Compound  Space group  Case  Theory  Remark  Result
amorphous SiO2/HfO2 with an oxide layer of 75% Po and 25% Eu  -  -  ML-r²SCAN  a learned potential made the glass; this method failed a lab check; the HfO2 is largely crystalline  Vth change -0.819 V
Au host with Os solute at T = 700 K  -  -  ML-r²SCAN  -  ΔG_seg at grain boundaries -0.10 eV
Pu2PON  P3m1  (11-20) surface  an ML model of the study of adsorption in HSE06 (starting from r²SCAN's structures)  -  H adsorption energy (HSE06) -0.82 eV
C12H16N2O  P-1  -  ML-r²SCAN+rVV10  without LO-TO splitting  highest phonon wavenumber at q = 0 (without LO–TO splitting) 3221 1/cm
Pb2SnS4  Fddd  -  ML-DD-r²SCANH with spin-orbit coupling  -  estimated band gap 1.91 eV
AgZn/InGaP2(110) contact  -  -  ML-r²SCAN  -  γ_int 0.67 J m⁻²
KTaS4  C2/c  -  ML-HSE06  -  estimated band gap 1.82 eV
silicon carbide (110) (F-43m)/yttrium fluorosulfide (0001)  -  -  ML-r²SCAN+rVV10  this method failed a lab check  W_sep 1.32 J m⁻²
Mg2Ru2O7  Ima2  -  ML-r²SCAN  -  hole effective mass 2.85 m_0
AlGaN2(010) [wurtzite (10-10)]/magnesium sulfide (100) heterojunction  -  -  ML-r²SCAN+rVV10 with HSE06 band edges  -  VBO (AlGaN2 − MgS) -0.35 eV
amorphous Ge20As16Sb21Te43  -  -  ML-r²SCAN with HSE06's shift  a learned potential made the glass; this method failed a lab check  estimated Tauc-plot optical bandgap 0.50 eV
iron(110)/lithium niobate (11−20) stack  -  -  ML-r²SCAN+rVV10 with HSE06 band edges  -  electron injection barrier 0.94 eV